compound	space group	theory	CBM effective mass [m0]
NbC₂H₆SeBr₅	Cmc2₁	ML-r2SCAN+rVV10	6.1
KBeFeSe₃	Cmcm	ML-r2SCAN	3.5
CuMg₁₄CdO₁₆	Pmmm	ML-r2SCAN+U	3.6
CuInSb₂Se₅	Cmc2₁	ML-r2SCAN+rVV10	0.268